In contrast, Lu4ReTeO7 has an ML-estimated phonon thermal conductivity of 3.0 W m⁻¹ K⁻¹.